# Learned estimates of DFT results for real and hypothetical materials (not calculations)

* P [Fm-3m], silicon dissolved at low concentration: ML-DFT (r2SCAN) heat of solution with respect to the pure elemental solute 0.1 eV
* Sn [I41/amd], antimony dissolved at low concentration: ML-DFT (r2SCAN) heat of solution with respect to the pure elemental solute 0.2 eV